According to ML-r2SCAN meta-GGA, the (21-30) surface plane of ThZn<sub>5</sub> (P6/mmm) has an E<sub>surf</sub> of 1.36 J m-2. According to ML-r2SCAN with HSE06 band edges, the CoSi<sub>2</sub>/ZnO(10-10) interface (remark: this method failed a lab check) has an electron injection barrier of -0.15 eV. According to ML-r2SCAN+rVV10, a-Zn<sub>0.47</sub>In<sub>0.31</sub>Ga<sub>0.22</sub>O<sub>1.27</sub> (remark: a learned potential made the glass) has a volumetric mass density of 5.96 g/cm3. At the ML-HSE06 hybrid DFT level, Al<sub>2</sub>KO<sub>6</sub>Sb (Cm) shows a predicted VBM–CBM gap of 5.18 eV. According to an ML model of a dielectric-dependent hybrid + spin-orbit coupling, the KNbO<sub>3</sub>–BaHf<sub>0.25</sub>Sn<sub>0.75</sub>O<sub>3</sub> heterointerface on PbSnO<sub>3</sub>(001) (remark: this method failed a lab check) has a valence-band offset (KNbO<sub>3</sub> minus BaHf<sub>0.25</sub>Sn<sub>0.75</sub>O<sub>3</sub>) of 0.69 eV. At the ML-r2SCAN meta-GGA level, AsGdO (Imm2) shows a direction-averaged coefficient of linear thermal expansion (CLTE) at 300 K of 11.4 ×10⁻⁶ K⁻¹. According to ML-r2SCAN meta-GGA, ordered Zn<sub>0.25</sub>Cd<sub>0.75</sub>S (P-43m) has a formation energy from the elements of -0.84 eV per atom. At the ML-HSE06 hybrid DFT level, CdPb<sub>2</sub>S<sub>3</sub> (C2/m) shows a predicted VBM–CBM gap of 1.34 eV.